Estimates, from a fitted model

# ML-estimated Debye temperature θ_D [K]; ML-estimated thermal conductivity [W m⁻¹ K⁻¹]; ML-estimated temperature of fusion [K]; ML-estimated volume per atom [Å³/atom]; ML-estimated highest phonon frequency [cm-1]
LaHgAsO: 220 1.75 1503 21 393
CaSb3: 200 9.7 960 29 183
Nb0.3Fe2.7 (P63/mmc): 440 16.3 1631 12.4 325
Sr2Ti2P2OF2: 350 2.11 1760 17.0 542
HoOs2: 270 10.5 2667 17.7 260
Co0.5Zn0.5Te1.88: 220 1.56 1010 25 233
BaCaSn: 200 1.06 1520 38 168
YAsFeO: 340 3.98 1828 15.8 491
SmCuZn: 230 14.0 1063 19.8 187
Yb2Cu0.72Fe0.28: 150 2.55 765 27 177
Cr0.98V0.02 (Im-3m): 620 36.2 2093 12.0 314
Fe2.064Rh0.086Ir5C2: 290 8.7 1694 12.1 566
CaZnSi: 400 4.09 1330 21 322
Rh0.9Co0.1: 470 95 1934 13.6 236
YNb6Ge6: 440 8.2 2054 17.4 325
ZnPt3O0.05N0.95: 220 14.5 1273 13.3 535
BaH4SeCl4O2: 190 0.68 509 17.9 2165
CeCa3Ru4O12: 480 3.02 1744 11.7 691
Mg0.1Mn0.9As0.968: 310 5.0 1181 17.3 278
YCu2Bi2Te2O4 (I4/mmm): 220 4.65 1264 18.1 500
CeRhSb0.97Te0.03 (Pnma): 240 1.65 1653 23 207
CaH2CBrO3: 320 1.73 817 12.5 3270
CCoSi: 660 32.1 1749 10.3 687
TaHoNbN: 300 17.3 2216 16.4 548